Estimates for ideal, clean interfaces

- TiAl (101) deposited on TbMg (100): ML-r²SCAN+rVV10 work per unit area to separate the interface into two free surfaces 2.6 J m⁻²
- MgAg (100) deposited on RbO (011): ML-r²SCAN+rVV10 (remark: this method failed a lab check: work of separation) work per unit area to separate the interface into two free surfaces 0.4 J m⁻²
- Ni3Se2 (01-12) deposited on MgSiAs2 (101): ML-r²SCAN+rVV10 (remark: this method failed a lab check: work of separation) work per unit area to separate the interface into two free surfaces 1 J m⁻²
- P63/mmc Pt2Si3(10-10) on Fd-3m LuRh2(100): ML-r²SCAN+rVV10 work per unit area to separate the interface into two free surfaces 3.7 J m⁻²
- Nb3B4 (001) deposited on TmIn3 (110): ML-r²SCAN+rVV10 work per unit area to separate the interface into two free surfaces 3.1 J m⁻²
- HoTl (111) deposited on ScB2 (11-20): ML-r²SCAN+rVV10 work per unit area to separate the interface into two free surfaces 2.8 J m⁻²
- VB2 (10-12) deposited on Ga4GeO8 (001): ML-r²SCAN+rVV10 (remark: this method failed a lab check: work of separation) work per unit area to separate the interface into two free surfaces 2.9 J m⁻²
- Sr (001)–Al-terminated V2AlC (0001) interface: ML-r²SCAN+rVV10 (remark: this method has passed no lab check, and failed one on pairs that react) reversible work per unit area to separate the interface into two free surfaces 1.4 J m⁻²
- Fe4N (100) deposited on FeSn (0001): ML-r²SCAN+rVV10 work per unit area to separate the interface into two free surfaces 4.5 J m⁻²
- P6/mmm SrPd5(11-21) on P-6m2 MoC(11-20): ML-r²SCAN+rVV10 work per unit area to separate the interface into two free surfaces 3.6 J m⁻²
- Cs2PtC2 (10-10) deposited on orthorhombic CaSnO3 (100): ML-r²SCAN+rVV10 work per unit area to separate the interface into two free surfaces 0.6 J m⁻²
- Ru5Si3 (010) deposited on Gd2BiO2 (001): ML-r²SCAN+rVV10 work per unit area to separate the interface into two free surfaces 3.2 J m⁻²
- Ibam Ba2ZnBi2(010) on P42/mmc PtS(101): ML-r²SCAN+rVV10 work per unit area to separate the interface into two free surfaces 1.2 J m⁻²
- TiRu (110) deposited on β-Co (111): ML-r²SCAN+rVV10 work per unit area to separate the interface into two free surfaces 4.8 J m⁻²
- MnPd (110) deposited on InSb (110): ML-r²SCAN+rVV10 (remark: this method failed a lab check: work of separation) work per unit area to separate the interface into two free surfaces 1.9 J m⁻²
- HfMo2 (111) deposited on TaBO4 (110): ML-r²SCAN+rVV10 (remark: this method failed a lab check: work of separation) work per unit area to separate the interface into two free surfaces 3.1 J m⁻²
- WN (10-10) deposited on Ba5Nb4O15 (0001): ML-r²SCAN+rVV10 (remark: this method failed a lab check: work of separation) work per unit area to separate the interface into two free surfaces 0.6 J m⁻²
- Fd-3m Si(110) on P21/c LaTaO4(001): ML-r²SCAN+rVV10 work per unit area to separate the interface into two free surfaces 1.4 J m⁻²
- LiGa (100) deposited on BaHI (001): ML-r²SCAN+rVV10 (remark: this method failed a lab check: work of separation) work per unit area to separate the interface into two free surfaces 0.2 J m⁻²
- TiSb2 (110) deposited on SrCN2 (01-12): ML-r²SCAN+rVV10 (remark: this method failed a lab check: work of separation) work per unit area to separate the interface into two free surfaces 0.5 J m⁻²
- IrGe (001) deposited on HfGe2 (010): ML-r²SCAN+rVV10 work per unit area to separate the interface into two free surfaces 2.9 J m⁻²
- V3B2 (110) deposited on V (110): ML-r²SCAN+rVV10 work per unit area to separate the interface into two free surfaces 7.5 J m⁻²
- K3OI (110) deposited on P (010): ML-r²SCAN+rVV10 work per unit area to separate the interface into two free surfaces 0.3 J m⁻²
- P4/nmm ZrSiS(001) on P-3m1 CaZn2P2(10-11): ML-r²SCAN+rVV10 (remark: this method failed a lab check: work of separation) work per unit area to separate the interface into two free surfaces 0.4 J m⁻²